# Estimates from a network trained on simulations for materials that may not exist (not first-principles results)

[ML-r2SCAN meta-GGA] Cu13Pt2 (P-1), (1-10) surface: work function Φ = 4.87 eV
[ML-r2SCAN meta-GGA] Eu1 Ge1 Zn1 (10-10) (P6_3/mmc): work function Φ = 2.45 eV